According to ML-HSE06+SOC, an Al$_{0.25}$Ga$_{0.75}$As$_{0.4375}$Sb$_{0.5625}$/In$_x$Ga$_{1-x}$P (x = 0.625) heterostructure, strained to In$_{0.9375}$Ga$_{0.0625}$P (001) (remark: this method failed a lab check) has an electron barrier from the first layer into the second of -0.33 eV.

According to ML-r2SCAN+rVV10, the orthorhombic Bi$_2$InNaCs$_2$(100) surface (space group Ibam) has an ionization energy of 2.55 eV.

According to ML-r2SCAN+rVV10 with HSE06 band edges, RbLaO$_2$(0001) covered by indium phosphide (110) has a valence offset (film less substrate) of -0.81 eV.

According to ML-r2SCAN, the cubic Al$_6$Hg$_4$O$_{12}$S(110) surface (space group I$\bar{4}$3m) has a surface energy of 1.15 J/m2.

According to ML-HSE06, I$_{\mathrm{B}}$ in orthorhombic MgCaB$_{14}$ (space group Imma) (remark: further charges may be stable) has a transition level above valence band (+1/0) of 1.69 eV.

According to ML-r2SCAN+rVV10, amorphous Ni46C35N11H8 at 2.337 g/cm³ (remark: a learned potential made the glass) has a Young's modulus of 174 GPa.

According to ML-HSE06, monoclinic Pt$_3$Bi$_3$Co$_2$LuO$_{14}$ (space group P2$_1$/m) has an electronic permittivity of 6.31.

At the ML-r2SCANh level, monoclinic Zr$_5$BaO$_{11}$ (space group P2$_1$/c) shows an electronic permittivity of 4.09.

At the ML-r2SCAN level, Mo with Co in solid solution (800 K) shows a free energy of segregation to grain boundaries of -1.03 eV.

According to ML-r2SCAN with HSE06 band edges, HfGa$_3$ on top of silicon(001) (remark: this method failed a lab check) has an electron barrier of 0.32 eV.

At the ML-r2SCAN level, a-Al$_2$O$_3$ covered by largely disordered Ca$_3$Al, with 7 O/nm² at the interface (remark: a learned potential made the glass; this method failed a lab check) shows an effective work function of 3.13 eV.

According to ML-r2SCAN, hexagonal Rh$_6$TaV (space group P$\bar{6}$m2) has a plasma frequency of 4.75 eV.